According to ML-r²SCAN, Pd₃Cd₆Zr₄Gd₃ (space group Amm2, #38) has a modulus of rigidity (G) of 31.3 GPa. At the ML-r²SCAN+U level, PtMnO₄ (space group P2/m, #10) shows a modulus of rigidity (G) of 110 GPa. At the ML-r²SCAN+rVV10 level, amorphous Zn40Hf38Ge12Ga10 oxide (remark: a learned potential made the glass) shows a formation energy per atom of -2.58 eV per atom. According to ML-r²SCAN, Bi₁₂RbCs₂F₃₉(110) surface (space group I-4, #82) (from the bulk band edges) has an ionization potential of 7.64 eV.